Estimated by a model fitted to DFT

{"formula": "P42/mnm GeO2(110) on Pm-3m CsBr(110)", "xc": "surrogate r2SCAN+rVV10", "work of separation [J/m²]": 0.58}
{"formula": "I4/mcm Mo2B(001)/Pm-3m NbRh3(110) interface", "xc": "surrogate r2SCAN+rVV10", "work of separation [J/m²]": 5.25}